# Output of a DFT surrogate (not calculations)

Calculations on TaOsRhCo in Pmmm with ML-r²SCAN yield a K<sub>0</sub> of 280 GPa. With ML-HSE06, we obtain for NaSr5Ir4Br9O9 in P1 a ΔE<sub>f</sub> of -1.62 eV per atom. With ML-r2SCAN+rVV10 with HSE06 band edges, we obtain for the Re(10-10)–monolayer antimonene interface (remark: this method failed a lab check) an electron barrier height of 0.99 eV. Calculations on N on O's site in Mg3HgO4 in Cmmm with ML-r2SCAN with HSE06 band edges (remark: further charges may be stable) yield a (0/-) level relative to the valence band maximum of 1.08 eV. With ML-r²SCAN, we obtain for tetragonal Ba<sub>2</sub>CuSe<sub>3</sub> in P4/mmm, No. 123 a shear modulus μ of 20.2 GPa. Calculations on monoclinic Sr<sub>2</sub>PdIrO<sub>6</sub> in C2/m, No. 12 with ML-r²SCAN (remark: without LO-TO splitting) yield a maximum zone-center phonon frequency (no LO-TO splitting) of 713 1/cm. With an ML model of a dielectric-dependent hybrid with spin–orbit coupling, we obtain for a LaScO<sub>3</sub>/PbTiO<sub>3</sub> heterostructure on a (001) SrTiO<sub>3</sub> substrate (remark: this method failed a lab check) an E<sub>c</sub>(second layer) - E<sub>c</sub>(first layer) of -2.82 eV. With an ML model of the study of a defect (r2SCAN, against HSE06's band edges), we obtain for a native N interstitial in monoclinic YNb<sub>3</sub>N<sub>6</sub> in P2<sub>1</sub>/m, No. 11 (remark: further charges may be stable) an energy of formation of the defect with the Fermi energy at the gap centre, in the growth limit that favours it of 2.68 eV. Calculations on orthorhombic K<sub>2</sub>NaTiO<sub>4</sub> in Fddd, No. 70 with ML-r2SCAN+U and HSE06 yield an electronic dielectric constant of 2.68. With ML-r2SCAN+rVV10, we obtain for CaAs3O4F4 in Cm a conduction-band effective mass of 2.45 m_0. With ML-r2SCAN+rVV10, we obtain for a Ga<sub>2</sub>O<sub>3</sub>(100) (C2/m)/TaAs<sub>2</sub>(20-1) (C2/m) stack (remark: this method failed a lab check) an ideal work of separation (W<sub>sep</sub>) of 0.51 J m⁻². With ML-r2SCAN with HSE06 band edges, we obtain for Rh at the Au position in monoclinic Pb<sub>3</sub>AuSbS<sub>5</sub> in Cm, No. 8 (in the growth that favours it most) (remark: further charges may be stable) a defect formation energy at mid-gap of 1.30 eV.